Surrogate-model predictions

| compound | symmetry | system | functional | result |
|---|---|---|---|---|
| α-stannous oxide | No. 129 | Ag–In defect pair (Ag_Sn–In_Sn) | ML-estimated HSE06 | binding energy (positive if they attract) (between neutral defects) 0.4 eV |
| 4H-silicon carbide | - | In–N defect pair (In_C–Nᵢ) | ML-predicted HSE06 | binding energy (positive if they attract) (In_C(0) + N_i(+1) → In_C–N_i(+1)) 1.12 eV |
| c-boron nitride | - | W–Cl defect pair (W_B–Clᵢ) | ML-estimated HSE06 | binding energy (positive if they attract) (W_B(+1) + Cl_i(-1) → W_B–Cl_i(0)) 2.58 eV |
| silicon | - | O–O defect pair (Oᵢ–Oᵢ) | ML-estimated HSE06 | binding energy (positive if they attract) (O_i(0) + O_i(0) → O_i–O_i(0)) 0.64 eV |
| ferroelectric orthorhombic hafnium dioxide | - | S–Ti defect pair (S_O–Ti_Hf) | estimated HSE06 | binding energy (positive if they attract) (S_O(+6) + Ti_Hf(0) → S_O–Ti_Hf(+6)) 1.49 eV |
| anatase (titania) | - | Ge–Te defect pair (Ge_Ti–Te_O) | estimated HSE06 | binding energy (positive if they attract) (Ge_Ti(0) + Te_O(+2) → Ge_Ti–Te_O(+2)) 0.43 eV |
| InGaZnO4 | P2/m | W on In's site next to interstitial Fe, an ordered alloy | ML-HSE06 | binding energy (positive if they attract) (W_In(+1) + Fe_i(+1) → W_In–Fe_i(+2)) 0.11 eV |
| theta-aluminium oxide | - | Sr–Li defect pair (Sr_Al–Liᵢ) | ML-estimated HSE06 | binding energy (positive if they attract) (Fermi level at the conduction band's bottom) 0.38 eV |
| β-silicon nitride | - | Cd–Ti defect pair (Cd_Si–Ti_Si) | ML-estimated HSE06 | binding energy (positive if they attract) (Cd_Si(-2) + Ti_Si(-1) → Cd_Si–Ti_Si(-3)) -1.03 eV |
| monoclinic ordered Hf₀.₅Zr₀.₅O₂ | No. 7 | vacancy–O defect pair (Vac_Hf–Oᵢ), an ordered alloy | ML-predicted HSE06 | binding energy (positive if they attract) (between neutral defects) 2.2 eV |
| monoclinic zirconium oxide | No. 14 | Al–Lu defect pair (Al_Zr–Lu_Zr) | ML-HSE06 | binding energy (positive if they attract) (between neutral defects) 1.43 eV |
| β-gallia | - | F–N defect pair (F_O–Nᵢ) | ML-predicted HSE06 | binding energy (positive if they attract) (between neutral defects) 2.41 eV |